crystal	space group	functional	result
Ni3O2(BeO3)	P2/m, no. 10	ML-r2SCAN+U	spin polarization of the density of states at the Fermi level 100 %
GaFeNi3Ge3	Cmcm	ML-r²SCAN	g(EF) 0.392 per eV per atom
Y2CrCo	R3m, no. 160	ML-r²SCAN	volume per atom 23.3 Å³ per atom
Cs2CaCe2Se6	C2/m, no. 12	ML-r2SCAN+rVV10 and r2SCAN	sum of IR intensities 2306 km/mol